Approximate values: calculated results with some random noise added.

For reference, the approximate r²SCAN+rVV10 work of separation without relaxation for the NbC(100)/1L-GaSe junction is 1.02 J/m^2.
For the interface segregation energy with respect to a bulk-like site in Al0.25Ga0.75N for Ge substituting for Al or Ga at the Al0.25Ga0.75N/GaN(0001) interface (at a coverage of 2.85 × 10¹⁴ atoms cm⁻²), the approximate r²SCAN value is -0.1 eV.
Next is vacancy-assisted diffusion of substitutional nitrogen on oxygen sites in α-quartz silica (q=+1) (remark: r2SCAN's barrier changed by -0.33 eV from the smaller supercell to the larger, so it may not be converged in the cell's size; In r2SCAN a form with the empty site further from the guest, or the host further rearranged, lies up to 1.1 eV below the lowest compact form; The r2SCAN search in 72 sites also met a path whose top is at only about 3.4 eV), where approximate r²SCAN puts the highest TS energy among impurity hops at about 3.87 eV.
The value we adopt for the approximate r²SCAN (0/-) acceptor level above the valence band of the Sc_{Hf}–F_{O} pair in ordered Hf0.5Zr0.5O2 (Pc, #7, compositionally ordered alloy) is about 4.7 eV.
Q: What is the approximate HSE06 metastable (0/-) acceptor level below the conduction band for Sr vacancy in tetragonal SrTiO3 (I4/mcm) (remark: sensitive to the host's soft mode; the perfect host can distort, which the reference lacks; the host may rearrange around v_Sr(0))? A: 2.56 eV.
For a Σ3 (110) twist grain boundary in Mo with O at interstitial site 1, approximate r²SCAN (Ansatz, on a learned potential's structure, cutoff ev: 650, mesh ang: 32) gives the segregation energy per defect as about -1.1 eV.
